Machine-learning estimates, not calculations

[ML-predicted HSE06] CuAu-I ordered InGaAs2 (P-4m2), single La atom replacing In and substitutional S on the As site on neighbouring sites, an ordered alloy: binding energy (Fermi level at the valence band's top) = 0.24 eV
[estimated HSE06] sinoite (Si2N2O), La on Si's site next to Nb on Si's site: binding energy evaluated at mid-gap = 1.04 eV
[estimated HSE06] zinc-blende GaAs (F-43m), single Na interstitial paired with the Mg_Ga substitutional defect at nearest-neighbour distance: energy released by the reaction Mg_Ga(-1) + Na_i(+1) → Mg_Ga–Na_i(0) = 0.39 eV
[ML-predicted HSE06] wurtzite ZnO (P63mc), nearest-neighbor pair of interstitial Mn and Si at a Zn site: binding energy of the neutral pair = 0.38 eV
[surrogate HSE06] monoclinic Ga2O3, complex of the Ga monovacancy and C substituting for O at nearest-neighbour separation: fixed-charge binding energy (q = +1) = 6.07 eV
[ML-predicted HSE06] 4H-SiC, one I atom in place of a host Si atom immediately neighbouring Cr at a site normally held by Si: binding energy of the 0 complex = 0.91 eV
[ML-predicted HSE06] monoclinic ZrO2 (P21/c), W at a site normally held by Zr and one F atom in an interstitial position on neighbouring sites: association energy for W_Zr(-1) + F_i(-1) → W_Zr–F_i(-2) = -0.05 eV
[ML-HSE06] monoclinic HfO2, In on Hf's site next to interstitial N: neutral complex dissociation energy = 2.53 eV
[ML-estimated HSE06] zircon, ZrSiO4, complex of Sc at a Zr site and a N atom at an interstitial site: pair binding energy at total charge 0 = 0.8 eV
[ML-HSE06] bulk 2H-WS2, single C interstitial and the Cr_i defect side by side: binding energy (positive if they attract) (Fermi level at the valence band's top) = -0.1 eV
[ML-HSE06] rutile SnO2, nearest-neighbor pair of interstitial sodium and an indium atom occupying a tin site: association energy for In_Sn(-1) + Na_i(+1) → In_Sn–Na_i(0) = 0.59 eV
[ML-HSE06] c-Si, Ag on Si's site next to As on Si's site: binding energy for Ag_Si(-2) + As_Si(+1) → Ag_Si–As_Si(-1) = 1.35 eV
[ML-HSE06] wurtzite BeO (P63mc), one Se atom in place of a host O atom and the F_i defect side by side: pair binding energy at total charge -1 = 0.75 eV
[ML-estimated HSE06] zinc-blende CdTe, Ta on Cd's site next to Ta on Cd's site: binding energy (positive if they attract) (between neutral defects) = -0.17 eV
[estimated HSE06] α-Al2O3, Ti replacing an Al atom beside Cu in place of one Al atom: association energy for Cu_Al(+1) + Ti_Al(+1) → Cu_Al–Ti_Al(+2) = -0.16 eV
[ML-estimated HSE06] MgO (Fm-3m), Se_O-Se_O complex: binding energy for Se_O(0) + Se_O(0) → Se_O–Se_O(0) = 0.14 eV